{"compound": "Sr2HfMn7Te8S3", "space_group": "Cmc21", "method": "ML-r²SCAN+rVV10", "electron effective mass m* [mₑ]": 2.25}